ML estimates for materials that may not exist (not first-principles results)

ZnMnMo2O6 in No. 82, absolute temperature 300 K; ML-r2SCAN+U; isotopically pure lattice thermal conductivity: 9.0 W/(m·K)
C19H16FN3O in No. 2; ML-r²SCAN (remark: without LO-TO splitting); highest-frequency Γ mode without LO–TO splitting: 3207 cm^-1